- K2Ba6CrTi4Os3O24 (R-3m): ML-r2SCAN+U energy of the lowest non-ferromagnetic order relative to the ferromagnetic state -79 meV per magnetic atom
- RhCrO3 (R-3): ML-r2SCAN energy of the lowest non-ferromagnetic order relative to the ferromagnetic state -31 meV per magnetic atom
- NdIrGa₄ (P4̄3m): ML-r2SCAN (remark: 4f moments left out) energy of the lowest non-ferromagnetic order relative to the ferromagnetic state 1 meV per magnetic atom
- K₈LiGa₄Mn₃H₂₄ (Pm3̄m): ML-r2SCAN+rVV10 energy of the lowest non-ferromagnetic order relative to the ferromagnetic state -3 meV per magnetic atom
- Os4SeS7 (R3): ML-r2SCAN energy of the lowest non-ferromagnetic order relative to the ferromagnetic state -3 meV per magnetic atom
- MnV₂Co₂Sb₂Ir₂Au (P4/mmm): ML-r2SCAN energy of the lowest non-ferromagnetic order relative to the ferromagnetic state -37 meV per magnetic atom
- TiRu3C (Pm-3m): ML-r2SCAN+rVV10 energy of the lowest non-ferromagnetic order relative to the ferromagnetic state 1 meV per magnetic atom
- TiVRuSn (F4̄3m): ML-r2SCAN energy of the lowest non-ferromagnetic order relative to the ferromagnetic state 60 meV per magnetic atom
- Cu2HfO6 (P2/m): ML-r2SCAN energy of the lowest non-ferromagnetic order relative to the ferromagnetic state -11 meV per magnetic atom
- Sr₃FeO₆ (R3̄): ML-r2SCAN energy of the lowest non-ferromagnetic order relative to the ferromagnetic state 7 meV per magnetic atom
- Li2NiAmO4 (Pmn21): ML-r2SCAN+U energy of the lowest non-ferromagnetic order relative to the ferromagnetic state -7 meV per magnetic atom
- YbMg₈V₃Mn₁₂ (P3̄m1): ML-r2SCAN+U energy of the lowest non-ferromagnetic order relative to the ferromagnetic state -88 meV per magnetic atom